Estimated by a model fitted to DFT

B on Cd's site next to interstitial vanadium (V, which isn't a vacancy) in zinc-blende CdTe (F-43m) was studied in ML-predicted hybrid DFT (HSE06), where its pair binding energy (EF at the CBM, positive if bound) equals 0.45 eV. Within ML-HSE06, the I_O substitutional defect with Ga occupying one La site as its nearest neighbour in rhombohedral LaAlO3 is found to have a fixed-charge binding energy (q = +1) of 1.1 eV. Within surrogate HSE06, a single C atom replacing Zn and a vacancy left by a missing Se atom side by side in zinc-blende ZnSe (F-43m) (remark: shallow levels aren't counted) is found to have a transition level above valence band (+4/+2) of 0.23 eV. C on O's site next to Nb on Hf's site in o-HfO2 (Pca21) was studied in ML-estimated HSE06 (remark: shallow levels aren't counted), where its +3/-1 thermodynamic level below the CBM equals 3.25 eV. The Hf_Si-Mg_Si pair in Si2N2O (Cmc21) was studied in surrogate HSE06, where its energy released by the reaction Hf_Si(0) + Mg_Si(+1) → Hf_Si–Mg_Si(+1) equals 0.55 eV. Vacancy-assisted Sc on Ti sites (with V_Ti) in rock-salt TiN was studied in ML-estimated r2SCAN, where its migration barrier equals 3.82 eV. Within ML-HSE06, Be at a site normally held by Si in the first coordination shell of C substituting for Hf in hafnon, HfSiO4 is found to have a fixed-charge binding energy (q = -4) of -0.67 eV. Within estimated HSE06, interstitial Re atoms [+1] in Sc2O3 (Ia-3) (bixbyite) is found to have an activation energy for migration of 2.4 eV. Within ML-predicted HSE06, La on Zr's site next to interstitial O in monoclinic ZrO2 (remark: shallow levels aren't counted) is found to have a ε(-1/-3) measured down from the conduction band edge of 2.56 eV. Within ML-predicted HSE06, the W-on-Hf substitution as a nearest neighbour of the Cr_i defect in Hf0.5Zr0.5O2 in hafnia's polar orthorhombic form, with Hf and Zr in alternate (001) planes is found to have a pair binding energy for a Fermi level at mid-gap of 0.21 eV. Within ML-predicted r2SCAN, diffusing Ta interstitials with charge +5 in anatase TiO2 is found to have a migration energy of 2.15 eV. A La atom occupying a Si site paired with a K atom at an interstitial site in zircon-type ZrSiO4 was studied in surrogate HSE06, where its binding energy for La_Si(+1) + K_i(+1) → La_Si–K_i(+2) equals 0.25 eV. Within ML-estimated r2SCAN, the +3 state of Y_i in Ga2O3 (C2/m) (β-phase) is found to have a long-range migration barrier of 1.09 eV. Within surrogate DFT-HSE06, a C dopant on an Al site adjacent to the vanadium interstitial in wurtzite AlN (P6$_3$mc, #186) (remark: shallow levels aren't counted) is found to have an E(−3/−2) - E$_{VBM}$ of 5.31 eV. Within estimated HSE06, one Li atom in an interstitial position paired with interstitial Cr at nearest-neighbour distance in silicon (remark: shallow levels aren't counted) is found to have a ε(+2/+1) referenced to the valence band edge of 0.63 eV. A nickel interstitial beside an iron atom at an interstitial site in zinc-blende InP was studied in estimated HSE06 (remark: shallow levels aren't counted), where its (+1/0) level measured from the valence band maximum equals 0.98 eV. Within ML-estimated r2SCAN, the +3 state of mobile interstitial Au in ZnO (wurtzite) is found to have an energy barrier for diffusion (excluding formation) of 1.38 eV. Within surrogate HSE06, the first-neighbour pair formed by the Sn-on-In substitution and substitutional Nb on the Ga site in In0.5Ga0.5As, with In and Ga in alternate (001) planes (the real alloy is mostly random) is found to have a binding energy associated with Nb_Ga(0) + Sn_In(+1) → Nb_Ga–Sn_In(+1) of 0.06 eV. Within surrogate HSE06, the Y_Zn-O_i pair in InGaZnO4 (P2/m) (an ordered alloy) is found to have a binding energy of the +1 complex of 0.26 eV. The Ag_W substitutional defect as a nearest neighbour of one Si atom in place of a host Se atom in 2H-WSe2 (P63/mmc) was studied in ML-HSE06 (remark: shallow levels aren't counted), where its ε(-1/-2) above the valence band maximum equals 1.05 eV. A nearest-neighbor pair of an extra, interstitial iron atom and niobium on the carbon site in C (Fd-3m) was studied in ML-HSE06 (remark: shallow levels aren't counted), where its thermodynamic charge transition level (+1/0) from the valence band equals 3.26 eV. The +3 state of Au interstitial in rhombohedral LiTaO3 was studied in ML-r2SCAN, where its long-range migration barrier equals 2.14 eV. Vacancy-mediated Sn diffusion in SiC (F-43m) (3C, on C's site, paired with a vacancy of C, charge -2) was studied in surrogate r2SCAN, where its migration barrier equals 5.32 eV. I_i in the +1 charge state in Y2O3 (Ia-3) (bixbyite) was studied in ML-predicted HSE06, where its energy barrier for diffusion (excluding formation) equals 1.45 eV.